Crystal	Space group	Case	Functional	Result
V2WP3	P2	-	ML-PBEsol + spin-orbit coupling	resistivity at 300 K 60 μΩ cm
Ti$_{2}$CCl$_{2}$–single-layer BiOBr interface	-	-	ML-r2SCAN+rVV10	unrelaxed work of separation 0.23 J/m²
Hf$_{4}$NbC$_{4}$	I4/m, No. 87	(310) facet	ML-DFT (r2SCAN)	work function 3.58 eV
trigonal CaMg$_{2}$Sb$_{2}$(0001) on top of orthorhombic Si$_{2}$CN$_{4}$(100)	-	-	ML-r2SCAN+rVV10 with HSE06 band edges	valence offset (film less substrate) 2.57 eV